Approximate values: calculated results with some random noise added.

The E_mig along [0 0 1] obtained with approximate r2SCAN for La_i migration in orthorhombic disilicon dinitride oxide (No. 36, +3 charge state) is about 1.77 eV.
When the interface between Al0.25Ga0.75As and the GaAs(001) substrate is treated with approximate HSE06, the valence-band edge of Al0.25Ga0.75As above that of GaAs is 0.2 eV.
Approximate HSE06 predicts the ΔE_seg (AlAs bulk → interface) for Al- or Ga-site Sc at the AlAs-on-GaAs(001) interface (at a coverage of 1.56 × 10¹⁴ atoms cm⁻²) to be about 0.00 eV.
The partition energy in Si0.75Ge0.25 relative to Si that approximate HSE06 assigns to F as an interstitial at the interface of Si0.75Ge0.25 on Si(001) (1.69×10¹⁴ per cm²) (remark: the alloy is an ordered stand-in) is 0.03 eV.
For a germanium–nitrogen defect pair (Ge_La–N_O) in hexagonal lanthanum(III) oxide (remark: the host may rearrange around Ge_La–N_O(-2); some electrons of Ge_La–N_O(-4) may be the host's own), the trap level E_t − E_v (−2/−4) expected from approximate HSE06 is 4.44 eV.
Note on an aluminum–silicon defect pair (Al_Zn–Si_Zn) in zinc(II) oxide (ZnO): binding energy E_b for neutral pair from neutral constituents (energy released on pairing) with approximate HSE06 is -0.9 eV.
We report the approximate r2SCAN (VASP, unrelaxed, cells: 4, k points: 2) ΔSBH for electrons for sample 14 of the contact of amorphous Ti0.50Si0.50 on silicon with Si replaced by B at plane 3, site 4 (4 Si neighbours) as about 0.3 eV.
The short answer is that the approximate HSE06 binding energy E_b for neutral pair from neutral constituents (energy released on pairing) for a beryllium–silicon defect pair (Be_B–Si_B) in h-boron nitride (No. 194) is about 4.17 eV.
At the approximate r2SCAN level, the free energy change per solute atom on segregation from the bulk to grain boundaries for Te in the Au matrix (T = 700 K) is -0.43 eV.
At the approximate HSE06 level, the binding energy E_b for neutral pair from neutral constituents (energy released on pairing) for an aluminum–boron defect pair (Al_Si–B_Si) in 3C-silicon carbide (No. 216) (remark: Al_Si(0) may not be converged) is about 0.19 eV.
